Machine-learning estimates, not calculations

Compound, Symmetry, Case, Method, Result
monoclinic HfO2, No. 14, complex formed by an O-site vacancy and a Te dopant on an O site, ML-hybrid DFT (HSE06), pairing energy (energy released on pairing) for Te_O^{-} + V_O^{-} → (Te_O-V_O)^{2-} 1.46 eV
4H-SiC, -, complex formed by an O dopant on a C site and a Cu dopant on a Si site, estimated hybrid DFT (HSE06), pairing energy (energy released on pairing) for neutral defects 5.83 eV